Estimated by a model fitted to DFT

- 4H-SiC, complex of P replacing a Si atom and S replacing a Si atom: surrogate HSE06 binding energy (positive if they attract) (between neutral defects) 0.56 eV